Machine-learned estimates follow: all values approximate what the named method would give, and none is a calculation or measurement. Some random noise has been added.

Result for the HfZn₂/silicon(001) heterointerface hosting the H_i defect (remark: an idealized interface), surrogate r²SCAN level, interfacial dopant segregation energy: -1.2 eV.
Surrogate r²SCAN puts the segregation energy (minimum dopant energy over interface sites minus its energy within the semiconductor) for Sb on the Si sublattice at the junction of Sc₃Si₅ and SiGe(110) (remark: an idealized interface) at about -1.4 eV.
When P on a host lattice site where tantalum disilicide meets SiGe(110) (remark: an idealized interface) is treated with surrogate r²SCAN, the interfacial segregation energy (energy at the preferred interface site, taking the semiconductor interior as zero) is -1.1 eV.
We report the surrogate r²SCAN bulk-to-interface transfer energy (dopant energy at the best interface site minus that in the semiconductor) for the Ru interstitial at the interface of iron germanide (FeSi type) on germanium(001) (remark: an idealized interface) as -3.1 eV.
The surrogate r²SCAN interfacial segregation energy for substitutional Al at an interface site in the Hf₂Ni/silicon(001) stack (remark: an idealized interface) is -1.71 eV.
Our surrogate r²SCAN estimate of the segregation energy (negative when the best interface site is more stable than a site inside the semiconductor) for the Hf_i defect located at the silicon(110)/ScNi₂Ga boundary (remark: an idealized interface) is -2.61 eV.
The surrogate r²SCAN functional places the energy of segregation (dopant at the optimal interface site minus dopant in the semiconductor) for F at an interstitial site at the interface of SiGe(110) with an overlayer of gadolinium (remark: an idealized interface) at -5.7 eV.
With exchange and correlation described by surrogate r²SCAN, the minimum segregation energy (interface minus semiconductor interior, at the most favourable site) for the titanium carbide (rock salt)/silicon(111) heterointerface hosting an interstitial Zr atom (remark: an idealized interface) is -2.1 eV.
If you need the energy of segregation (dopant at the optimal interface site minus dopant in the semiconductor) for In at a site normally held by Si at the interface of yttrium monosilicide on SiGe(110) (remark: an idealized interface), surrogate r²SCAN gives -0.6 eV.
Note on a single Ga atom replacing Ge located at the germanium(110)/V₃Ge boundary (remark: an idealized interface): segregation energy per dopant atom with surrogate r²SCAN is -0.5 eV.
The surrogate r²SCAN number for the interface segregation energy (referenced to the dopant inside the semiconductor, negative if the best interface site attracts it) of an interstitial Fe atom at the boundary between silicon(111) and a film of lead (fcc) (remark: an idealized interface) is -0.7 eV.
The surrogate r²SCAN result for the best-site segregation energy of Sb on a host lattice site sitting between the a-Al₀.₅Ca₀.₅O₀.₉₁N₀.₂₃ film and the Si₃Ge(001) surface (remark: an idealized interface; a learned potential made the glass) is about -0.6 eV.
For reference, the surrogate r²SCAN segregation energy per atom (most stable interface position minus a position inside the semiconductor) for one S atom in an interstitial position at an interface site in the rhodium silicide/silicon(110) stack (remark: an idealized interface) is -2.0 eV.
